{"compound": "1L-GaTe in contact with ZrSiTe", "method": "ML-r2SCAN+rVV10", "unrelaxed work of separation W_sep [J/m²]": 0.24}
{"compound": "orthorhombic Hf2ZrPbO2", "space_group": "Pmma, orthorhombic", "method": "ML-r2SCAN+rVV10", "compression modulus [GPa]": 133}